Surrogate-model predictions

Formula; Symmetry; System; Functional; Remark; Result
4H-SiC; P63mc; O on Si's site next to S on C's site; ML-predicted HSE06; -; binding energy (positive if they attract) (O_Si(0) + S_C(+1) → O_Si–S_C(+1)) 2.88 eV
sapphire (aluminium oxide); -; titanium–phosphorus defect pair (Ti_Al–P_Al); surrogate HSE06; shallow levels aren't counted; transition level above valence band (+1/0) 4.69 eV
monoclinic hafnium dioxide; -; nitrogen–boron defect pair (N_O–B_Hf); surrogate HSE06; shallow levels aren't counted; transition level above valence band (+5/+4) 0.49 eV